Neural-network predictions for materials that may not exist.

ML-r²SCAN with HSE06 band edges run on V3Ir/H-terminated diamond(110) contact (remark: this method failed a lab check) finished: p-SBH = 0.57 eV
ML-r²SCAN with HSE06 band edges run on Zr2Ni/BeTe(001) contact (remark: this method failed a lab check) finished: p-SBH = 0.81 eV
ML-r²SCAN with HSE06 band edges run on YPd3 on ZnTe(001) (remark: this method failed a lab check) finished: p-SBH = 0.91 eV
ML-r²SCAN with HSE06 band edges run on ScIn3/Si(111) contact, with interfacial Zr (remark: this method failed a lab check) finished: p-SBH = 0.90 eV
ML-r²SCAN with HSE06 band edges run on GdB6 on AlN(000-1) (remark: this method failed a lab check; 4f levels left out) finished: p-SBH = 3.20 eV
ML-r²SCAN with HSE06 band edges run on Nb3Ge on Ge(001) (remark: this method failed a lab check) finished: p-SBH = 0.13 eV
ML-r²SCAN with HSE06 band edges run on Pt5Ga3/InP(001) contact (remark: this method failed a lab check) finished: p-SBH = 0.93 eV
ML-r²SCAN with HSE06 band edges run on ScP/SiGe(110) contact (remark: this method failed a lab check) finished: p-SBH = 0.39 eV